Machine-learning estimates, not calculations

We ran estimated HSE06 on Au on the C sublattice immediately neighbouring the O-on-C substitution in 3C-SiC in F-43m (remark: shallow levels aren't counted) and found that its transition level below conduction band (+1/0) is 1.06 eV.
When interstitial H next to interstitial K in diamond cubic Si is calculated with estimated HSE06 (remark: shallow levels aren't counted), the depth of the +2/0 level below the CBM is 0.95 eV.
When substitutional Li on the Al site adjacent to substitutional Zn on the Al site in alpha-Al2O3 in R-3c is calculated with surrogate HSE06 (remark: shallow levels aren't counted), the CBM-referenced depth of ε(-2/-3) is 5.77 eV.
We ran ML-HSE06 on F occupying one O site with La occupying one Ge site as its nearest neighbour in argutite (GeO2) (remark: shallow levels aren't counted) and found that its depth of the +2/+1 level below the CBM is 3.56 eV.
We ran estimated HSE06 on a complex of a Sr atom occupying a Hf site and a vacancy on the Zr site in Hf0.5Zr0.5O2 in hafnia's polar orthorhombic form, with Hf and Zr in alternate (001) planes (remark: shallow levels aren't counted) and found that its distance of the 0/-2 level below the conduction band is 4.11 eV.
We ran ML-predicted HSE06 on Cl occupying one S site as a nearest neighbour of Cu at an interstitial site in 2H-MoS2 in P63/mmc (remark: shallow levels aren't counted) and found that its transition level below conduction band (0/-1) is 0.02 eV.
We ran ML-estimated HSE06 on Ag in place of one Si atom next to an Y_Si substitution in sinoite (Si2N2O) (remark: shallow levels aren't counted) and found that its ε(+1/0) measured down from the conduction band edge is 5.92 eV.
When substitutional Fe on the Si site as a nearest neighbour of Ti occupying one Hf site in hafnon, HfSiO4 is calculated with ML-predicted HSE06 (remark: shallow levels aren't counted), the E_C − ε(-3/-4) is 0.09 eV.